Read every value below as a machine-learned estimate of what the stated method would give, not as a calculation or measurement. Some random noise has been added.

With ML-r2SCAN+rVV10, the impurity-modified work of separation for SrF2(111) (fluorite structure) coated with Ru(0001), with 1.2e15 Mn atoms per square centimetre at the boundary (remark: this method failed a lab check: a work of adhesion's change between two substrates) is about 0.9 J/m².
ML-r2SCAN+rVV10 predicts the work of separation (relaxed separated slabs minus the joined interface, per unit area, with the impurity on its preferred side) for the In(101)/NiSi(011) (MnP structure) stack with C at an areal density of 11.1 nm^-2 between the layers (remark: this method has passed no lab check, and failed one on pairs that react) to be 1.0 J/m².
For the Ni(111)/corundum-type Al2O3(11-20) interface with Si at a dose of 8.4e14 cm^-2 (remark: not checked against measurements), ML-r2SCAN gives the film-substrate work of separation (including relaxation, with the impurity remaining on the surface where it is more stable) as 1.2 J/m².
Checked the ML-r2SCAN+rVV10 relaxed separation work for Sb(0001) in contact with corundum-type Al2O3(0001) across an interface containing N at a dose of 8.0e14 cm^-2 (remark: this method failed a lab check: a work of adhesion's change between two substrates) and got about 0.6 J/m².
The ML-r2SCAN+rVV10 relaxed work of adhesion for a layer of Ag(001) on a substrate of β-gallia-type Ga2O3(100) with 5.7 atoms/nm² of Zr sandwiched between them (remark: this method failed a lab check: a work of adhesion's change between two substrates) is about 1.7 J/m2.
For the Mg(0001)/Ti-ended Ti2GaC(0001) (211 MAX structure) interface with 12.3 atoms of F per square nanometre (remark: not checked against measurements), the separation energy per unit area (after relaxation, impurity kept on the side that minimizes the energy) expected from ML-r2SCAN is 0.2 J/m².
The ML-r2SCAN+rVV10 interfacial work of separation (both surfaces relaxed, impurity retained by the one that binds it more strongly) for Ga(010) on rock salt-type ZrC(001) with B at 10.0 atoms per nm² where the two meet (remark: this method has passed no lab check, and failed one on pairs that react) is about 2.1 J/m2.
Q: What is the ML-r2SCAN interfacial work of separation for the Ir(111)/orthorhombic perovskite-type CaSnO3(001) interface after the addition of 12.3 Cl atoms per square nanometre (remark: not checked against measurements)? A: 0.6 J/m2.
The value we adopt for the ML-r2SCAN relaxed work of adhesion of a layer of Cu(111) on a substrate of Hf-ended aluminium diboride-type HfB2(0001) with 11.8 P atoms per square nanometre sandwiched between them (remark: not checked against measurements) is 1.85 J/m2.
For an overlayer of Sc(0001) on B-ended aluminium diboride-type ZrB2(0001) with N at 11.5 atoms per nm² at the buried interface (remark: this method has passed no lab check, and failed one on pairs that react), the relaxed film-substrate work of separation at the ML-r2SCAN+rVV10 level of theory is 2.6 J/m2.
The ML-r2SCAN data give the relaxed separation energy per unit area for the Mg(0001)-on-B-ended MgB2(0001) (aluminium diboride structure) interface carrying 7.0e14 Mg atoms per square centimetre (remark: not checked against measurements) as 1.7 J/m².
